Estimates for ideal, clean interfaces

{"compound": "orthorhombic CaZrO3 (001) on SiC (110) (F-43m)", "method": "ML-estimated r2SCAN+rVV10", "ideal work of separation [J/m²]": 2.2}
{"compound": "cubic Ba2MgWO6 (100) on orthorhombic PbZrO3 (001)", "method": "ML-estimated r2SCAN+rVV10", "ideal work of separation [J/m²]": 2.7}
{"compound": "Pm-3m TbZn(100) on P63/mmc AlTi4N3(0001)", "method": "ML-estimated r2SCAN+rVV10", "ideal work of separation [J/m²]": 3.7}
{"compound": "I4/mmm Pt2Si(101) on P-6m2 LiPd(10-10)", "method": "ML-estimated r2SCAN+rVV10", "ideal work of separation [J/m²]": 2.8}
{"compound": "fcc Pd (111) on orthorhombic Cu3Sn (100)", "method": "ML-estimated r2SCAN+rVV10", "ideal work of separation [J/m²]": 3.8}
{"compound": "tetragonal LuVO4 (100) on tetragonal Zr3GeO8 (101)", "method": "ML-estimated r2SCAN+rVV10", "ideal work of separation [J/m²]": 1.2}
{"compound": "cubic Ba3SnO (110) on hexagonal Ti2AlC (0001)", "method": "ML-estimated r2SCAN+rVV10", "ideal work of separation [J/m²]": 1.5}
{"compound": "F-43m InSb(111)A on P63/mmc Na3Sb(0001)", "method": "ML-estimated r2SCAN+rVV10", "ideal work of separation [J/m²]": 0.7}
{"compound": "orthorhombic LaYO3 (100) on tetragonal TlInTe2 (110)", "method": "ML-estimated r2SCAN+rVV10", "ideal work of separation [J/m²]": 1}
{"compound": "Im-3m W(100) on Fd-3m ZrW2(111)", "method": "ML-estimated r2SCAN+rVV10", "ideal work of separation [J/m²]": 5.7}
{"compound": "hexagonal Zr (0001) on cubic YZn (111)", "method": "ML-estimated r2SCAN+rVV10", "ideal work of separation [J/m²]": 2.8}
{"compound": "fcc Cu (111) on cubic RhSi (110)", "method": "ML-estimated r2SCAN+rVV10", "ideal work of separation [J/m²]": 3.1}
{"compound": "R-3m Pt3Te4(0001) on Fm-3m ZrO2(111)", "method": "ML-estimated r2SCAN+rVV10", "remark": "this method failed a lab check: work of separation", "ideal work of separation [J/m²]": 0.3}
{"compound": "fcc Pd (100) on tetragonal Ba2ZrO4 (001)", "method": "ML-estimated r2SCAN+rVV10", "remark": "this method failed a lab check: work of separation", "ideal work of separation [J/m²]": 1.2}
{"compound": "orthorhombic MgTe2O5 (001) on cubic InP (110)", "method": "ML-estimated r2SCAN+rVV10", "ideal work of separation [J/m²]": 0.4}
{"compound": "R-3m Bi(01-12) on I-42d ZnCN2(110)", "method": "ML-estimated r2SCAN+rVV10", "remark": "this method failed a lab check: work of separation", "ideal work of separation [J/m²]": 0.3}
{"compound": "tetragonal YB4 (100) on orthorhombic Pt2Ge3 (100)", "method": "ML-estimated r2SCAN+rVV10", "ideal work of separation [J/m²]": 2.7}
{"compound": "Ba (110) deposited on MoO2 (010)", "method": "ML-estimated r2SCAN+rVV10", "remark": "this method has passed no lab check, and failed one on pairs that react", "ideal work of separation [J/m²]": 2.3}
{"compound": "cubic Li2Te (111) on orthorhombic Sr2PdO3 (101)", "method": "ML-estimated r2SCAN+rVV10", "ideal work of separation [J/m²]": 1.1}
{"compound": "tetragonal Ir3Si (110) on WC-type ZrTe (10-11)", "method": "ML-estimated r2SCAN+rVV10", "ideal work of separation [J/m²]": 4.2}
{"compound": "trigonal TiS2 (0001) on tetragonal YPO4 (100)", "method": "ML-estimated r2SCAN+rVV10", "ideal work of separation [J/m²]": 0.4}
{"compound": "R-3c LaCuO3(11-20) on P4/nmm SnO(001)", "method": "ML-estimated r2SCAN+rVV10", "remark": "this method failed a lab check: work of separation", "ideal work of separation [J/m²]": 1.2}
{"compound": "cubic TbHg (110) on orthorhombic ThS2 (100)", "method": "ML-estimated r2SCAN+rVV10", "remark": "this method failed a lab check: work of separation", "ideal work of separation [J/m²]": 1.6}
{"compound": "hexagonal C (0001) on rhombohedral ZrCl2 (0001)", "method": "ML-estimated r2SCAN+rVV10", "remark": "this method failed a lab check: work of separation", "ideal work of separation [J/m²]": 0.2}